Machine-learning estimates for real and hypothetical materials (not simulated directly):

1. LaInSe2 in Cm: ML-r²SCAN+rVV10 and r²SCAN E_b (electron polaron) 18 meV
2. Ac₉Y₃Cu₄Sn₄Te₂₈ in C2: ML-r²SCAN E_b (electron polaron) 16 meV
3. diarsenic pentoxide in Pnma: ML-r²SCAN+rVV10 and r²SCAN E_b (electron polaron) 116 meV
4. AcTl₂AgWSeO₅ in C2/c: ML-r²SCAN E_b (electron polaron) 81 meV
5. MgZnS2 in P-4m2: ML-r²SCAN E_b (electron polaron) 34 meV
6. BiCrBPTe6 in R3: ML-r²SCAN+rVV10 and r²SCAN E_b (electron polaron) 7 meV
7. ordered InSb₀.₇₅P₀.₂₅ in Pmm2: ML-r²SCAN+rVV10 and r²SCAN E_b (electron polaron) 0 meV
8. BiAlCl₆ in P1̄: ML-r²SCAN+rVV10 and r²SCAN E_b (electron polaron) 138 meV
9. sodium bromate in R3m: ML-r²SCAN E_b (electron polaron) 150 meV
10. La7SiIrO8 in F-43m: ML-r²SCAN E_b (electron polaron) 88 meV
11. Ag2Sn2BrF7 in P21/c: ML-r²SCAN E_b (electron polaron) 131 meV
12. francium oxide in R3̄m: ML-r²SCAN+rVV10 and r²SCAN E_b (electron polaron) 51 meV